compound & symmetry & functional & estimated band gap [eV] \\
\hline
Ca$_3$Zn$_2$Co$_6$PtO$_{16}$ & Pbam, orthorhombic & ML-hybrid DFT (HSE06) & 3.29 \\
Y$_2$CrSbO$_7$ & Imma, orthorhombic & ML-hybrid DFT (HSE06) & 3.53 \\
rhombohedral Sb₂TeSeS & R3m, #160 & ML-hybrid DFT (HSE06) & 0.63 \\
NaLi$_6$BiO$_6$ & R$\bar{3}$m, rhombohedral & ML-GW (G0W0@r2SCAN) & 4.17 \\
NaCe7Ag2Te4S8 & R-3c & ML-hybrid DFT (HSE06) & 2.43 \\
Cd(NH3)2Cl2 & Cmm2 & ML-hybrid DFT (HSE06) & 4.92 \\
C$_{10}$H$_{15}$LiO$_2$Te & P$\bar{1}$, triclinic & ML-hybrid DFT (HSE06) & 3.90 \\
Lu$_2$O$_2$(PtO$_3$) & Aem2, orthorhombic & ML-QSGW & 4.47 \\